# Machine-learning estimates (not simulated directly)

H₆HgK₂Pd(331) surface (Fm3̄m) (from the bulk band edges) was studied in ML-r2SCAN+rVV10, where its ionization energy equals 4.28 eV.
Within ML-hybrid DFT (HSE06), C₁₈H₂₈Cl₄N₄O₁₀S₂Sr(010) surface (P1̄) (from the bulk band edges) is found to have an ionization energy of 6.41 eV.
Within ML-hybrid DFT (HSE06), Ga₂NiO₇Sb₂(0001) surface (R32) (from the bulk band edges) is found to have an ionization energy of 6.04 eV.
Within ML-hybrid DFT (HSE06), Ge₃OS₂(013) surface (P2₁/m) (from the bulk band edges) is found to have an ionization energy of 5.12 eV.
Within ML-hybrid DFT (HSE06), MgO₉Sb₂Sr₃(101̄0) surface (P6₃/mmc) (from the bulk band edges) is found to have an ionization energy of 5.75 eV.
Within ML-hybrid DFT (HSE06), Mg₂O₄Sn(010) surface (Pbam) (from the bulk band edges) is found to have an ionization energy of 7.75 eV.
The (021) surface of Lu2Te4O11 (C2/c) (from the bulk band edges) was studied in ML-hybrid DFT (HSE06), where its ionization energy equals 6.77 eV.
Within ML-r2SCAN+rVV10, I₃Mg₃P(110) surface (I4₁32) (from the bulk band edges) is found to have an ionization energy of 5.88 eV.
Within ML-hybrid DFT (HSE06), B₆Ca₃F₂O₁₁(001) surface (P2₁) (from the bulk band edges) is found to have an ionization energy of 7.95 eV.
Within ML-hybrid DFT (HSE06), the (001) surface of BaIn2Se4 (Cccm) (from the bulk band edges) is found to have an ionization energy of 4.73 eV.
Cu₂S₄Zn₃(001) surface (Cm) (from the bulk band edges) was studied in ML-r2SCAN+rVV10, where its ionization energy equals 4.93 eV.
As₂S₂Sr₅(001) surface (C2/m) (from the bulk band edges) was studied in ML-r2SCAN+rVV10, where its ionization energy equals 2.82 eV.
Within ML-hybrid DFT (HSE06), the (121) surface of CaSnO3 (Imma) (from the bulk band edges) is found to have an ionization energy of 7.67 eV.
Within ML-hybrid DFT (HSE06), S₃SiSr(001) surface (C2/m) (from the bulk band edges) is found to have an ionization energy of 5.82 eV.
Within ML-DFT (r2SCAN), LaLu₁₅O₁₆Se₈(100) surface (Cm) (from the bulk band edges) is found to have an ionization energy of 4.87 eV.
La₅Mg₃N₇(112̄0) surface (P6₃/mmc) (from the bulk band edges) was studied in ML-hybrid DFT (HSE06), where its ionization energy equals 2.78 eV.